Values estimated by a neural network for real and hypothetical materials (not first-principles results)

We ran ML-r²SCAN+rVV10 with HSE06 band edges on I41/amd Sn(110) on F-43m InAs(111)A (remark: this method failed a lab check) and found that its n-type Schottky barrier height is -0.13 eV.
When orthorhombic iron carbide (110) on a monoclinic gallium telluride (20-1) substrate is calculated with ML-r²SCAN+rVV10 with HSE06 band edges (remark: this method failed a lab check), the n-type Schottky barrier height is 0.86 eV.
We ran ML-r²SCAN+rVV10 with HSE06 band edges on orthorhombic nickel monosilicide (001) on a trigonal gallium phosphate (0001) substrate (remark: this method failed a lab check) and found that its n-type Schottky barrier height is 2.00 eV.
When P41212 Ti5Si4(001) on Ibam SiS2(100) is calculated with ML-r²SCAN+rVV10 with HSE06 band edges (remark: this method failed a lab check), the n-type Schottky barrier height is 1.49 eV.